* amorphous SiO2/HfO2 with an oxide layer of 50% Eu and 50% Sr: ML-DFT (r2SCAN) (remark: a learned potential made the glass; this method failed a lab check; the HfO2 is largely crystalline) threshold voltage shift ΔV_th -0.84 V
* BaGaSi₃SbAs₂(11-20) [P-3m1]: ML-r2SCAN+rVV10 surface formation energy 0.9 J m-2
* Zn₂GaO₂N [Cmc2₁], neutral V_Zn defect, zinc chemical potential at its upper limit: ML-DFT (r2SCAN) ΔE_f 5.2 eV
* BaSn0.25Ti0.75O3/KSbO3 on SrTiO3(001): an ML model of a dielectric-dependent hybrid + SOC (remark: this method failed a lab check) valence band offset of BaSn₀.₂₅Ti₀.₇₅O₃ with respect to KSbO₃ 0.4 eV
* rhombohedral BiFeO₃(11-20) contacted by cubic Pd(111): ML-r2SCAN+rVV10 with HSE06 band edges (remark: this method failed a lab check) Φ_Bn 1.5 eV
* Pb₃GeSe₅ [P2₁]: ML-r2SCAN+rVV10 K_0 29 GPa
* K(110)/ζ-Fe2N-type Mo₂C(111) stack: ML-r2SCAN+rVV10 (remark: this method failed a lab check) W_sep 1.2 J m-2
* C2/c CaAl4O7(110) on P21/c ZrO2(110): ML-r2SCAN+rVV10 with HSE06 band edges valence band offset of CaAl₄O₇ with respect to ZrO₂ -0.2 eV